Provenance: each value below was estimated by a machine-learned model emulating the named method, and none was calculated or measured. Some random noise has been added.

Note on a vacancy of S next to interstitial vanadium in 2H-WS2 (P63/mmc): pair binding energy (energy cost of separating the pair) for neutral pair from neutral constituents with estimated HSE06 is 2.2 eV.
Using estimated HSE06, we find that the E_bind for neutral defects (energy released on pairing) for a Se substitutional on Sb complexed with a Ga monovacancy in zinc-blende GaSb (F-43m) is 1.16 eV.
Applied to a vacancy of O next to interstitial Zn in α-quartz SiO2 (P3221), estimated HSE06 gives the pair binding energy for neutral defects (energy released on pairing) as 2.95 eV.
The estimated HSE06 number for the binding energy (positive if they attract) (between neutral defects) of the Se_O–Ta_Ce complex in ceria (CeO2) (Fm-3m, No. 225) is 0.8 eV.
Method: estimated HSE06; property: E_bind (energy released on pairing) for neutral pair from neutral constituents; structure: the (Sc(Zn)–Si(Te)) defect complex in zinc telluride (ZnTe); value: 1.4 eV.
Within estimated HSE06, the E_bind for neutral defects (positive means attraction) for O(i)-Cl(i) in α-quartz germanium dioxide (P3_121, trigonal) comes to 1.1 eV.
Modelling the (Mo_Ca + Li_i) complex in fluorite CaF2 with estimated HSE06, one finds that the E_bind for neutral pair from neutral constituents (positive = bound) is 0.7 eV.
Within estimated HSE06, the binding energy (positive if they attract) (between neutral defects) for a defect pair of Ti on the B site and Mn at an interstitial site in h-BN comes to about 1.5 eV.
Applied to Ti on Al's site next to interstitial C in wurtzite AlN (P63mc), estimated HSE06 gives the binding energy for neutral pair from neutral constituents (positive if bound) as 3.2 eV.
The estimated HSE06 value of the binding energy (positive if they attract) (between neutral defects) for Si on O's site next to Zr on Zn's site in wurtzite ZnO (P63mc) is 0.9 eV.
Using estimated HSE06, we find that the pairing energy for neutral pair from neutral constituents (energy cost of separating the pair) for the Cr_i-P_S associate in molybdenite (MoS2) (P63/mmc, no. 194) is about 2.2 eV.
The estimated HSE06 functional places the association energy (neutral pair from neutral constituents, positive means attraction) for a lithium–fluorine defect pair (Li_In–F_P) in zinc-blende indium phosphide at about 2.7 eV.
According to estimated HSE06, the binding energy (positive if they attract) (between neutral defects) for the Re–Se complex (Re_In–Se_O) in cubic In2O3 equals 0.2 eV.
[estimated HSE06] The binding energy E_b (> 0 is attractive) for neutral defects for a F–Li defect pair (F_O–Li_i) in C-type Sc2O3 is 0.0 eV.
Based on estimated HSE06, the binding energy (positive if they attract) (between neutral defects) for Ru_i–Ru_i in 2H-molybdenum disulphide (P63/mmc) is estimated at 1.45 eV.
Estimated complex binding energy (positive = bound) for neutral defects for the Re_{Zn}–Zr_{Zn} center in zinc-blende ZnS (F4̄3m) (estimated HSE06): 2.13 eV.
Note on Ag on Sr's site next to Ba on Sr's site in tetragonal SrTiO3 (I4/mcm): complex binding energy (neutral pair from neutral constituents, positive if bound) with estimated HSE06 is about 0.35 eV.
Entry for the complex formed by Mo at an interstitial site and a Nb atom occupying a Be lattice site (Mo_i–Nb_Be) in wurtzite BeO: estimated HSE06 pairing energy (neutral pair from neutral constituents, > 0 is attractive) = 0.6 eV.
